Estimates for ideal, clean interfaces

{"formula": "I4/mmm Pt2Si(100) on Fm-3m AgCl(100)", "xc": "surrogate r2SCAN+rVV10", "remark": "this method failed a lab check: work of separation", "work of separation [J/m²]": 1.3}
{"formula": "Cmcm YGe3(010) on Cmc21 ZrGeTe4(010)", "xc": "surrogate r2SCAN+rVV10", "remark": "this method failed a lab check: work of separation", "work of separation [J/m²]": 1.5}